Learned estimates of DFT results:

Ca5Al2N4 (Cmce, no. 64) / ML-r2SCAN / K0 75 GPa
Y6RhTe5 (C2/m) / ML-r²SCAN+rVV10 / K0 58 GPa
Hf2Mg3TiO9 (P21/c, no. 14) / ML-r2SCAN / K0 175 GPa
Pd7GeSb2 (R-3m) / ML-r2SCAN / K0 143 GPa
BaSrRhTaO6 (F-43m, no. 216) / ML-r²SCAN+rVV10 / K0 194 GPa
BaMn3As3 (P63/m, no. 176) / ML-r2SCAN / K0 41 GPa
Er4Hf3Ni2H20Ru6 (Cm, no. 8) / ML-PBEsol / K0 147 GPa
La5Eu2Sb4Br2 (R-3m, no. 166) / ML-r²SCAN+rVV10 / K0 44 GPa